Surrogate-model predictions for known or invented materials (not simulated directly)

crystal; symmetry; theory; universal anisotropy index
Sr2Rh3Cu; R-3m; ML-r²SCAN; 0.33
Na2LiGaSb2; Cmc21; ML-r²SCAN; 0.44